According to ML-r2SCAN, tetragonal Al3IrLa2 (P42/mnm) has a best-axis ρλ of 28.7 ×10⁻¹⁶ Ω m².
According to ML-r2SCAN, monoclinic Al7Ir4Ca3 (C2/m) has a best-axis ρλ of 11.8 ×10⁻¹⁶ Ω m².